Estimates for ideal, clean interfaces

formula, method, remark, work of separation [J/m²]
Sb2S3(100) [Pnma] on top of As2Te3(001) [C2/m], ML-predicted r2SCAN+rVV10, -, 0.26
NbN(10-12) [P-6m2] on top of Co2FeAl(100) [Fm-3m], ML-predicted r2SCAN+rVV10, -, 4.67
Co(10-11) [P63/mmc] on top of AgInTe2(110) [I-42d], ML-predicted r2SCAN+rVV10, this method failed a lab check: work of separation, 1.72
Pt(111) [Fm-3m] on top of Ar(100) [Fm-3m], ML-predicted r2SCAN+rVV10, this method failed a lab check: work of separation, 0.23
Co2MnSn(100) [Fm-3m] on top of Ca4P2O(001) [I4/mmm], ML-predicted r2SCAN+rVV10, this method failed a lab check: work of separation, 1.93
InTe(100) [Fm-3m] on top of MnPt(110) [P4/mmm], ML-predicted r2SCAN+rVV10, -, 1.77
P-3m1 SrMg2Sb2(0001) on R-3m KLaTe2(10-11), ML-predicted r2SCAN+rVV10, -, 0.41
KErS2(10-14) [R-3m] on top of InF3(0001) [R-3c], ML-predicted r2SCAN+rVV10, -, 0.76
P63/mmc Tc(10-10) on Fm-3m Ir(110), ML-predicted r2SCAN+rVV10, -, 5.33
CuTe(001) [Pmmn] on top of BaZnO2(10-10) [P3121], ML-predicted r2SCAN+rVV10, this method failed a lab check: work of separation, 0.35
Rh(111) [Fm-3m] on top of Pd2Ge(10-10) [P-62m], ML-predicted r2SCAN+rVV10, -, 3.59
BaZnOS(010) [Cmcm] on top of MgSiAs2(001) [I-42d], ML-predicted r2SCAN+rVV10, -, 0.77